# Approximate values from a learned model for possibly hypothetical materials

Eu₄Te₃ (No. 166)
functional: ML-r2SCAN
bulk modulus B0: 32.2 GPa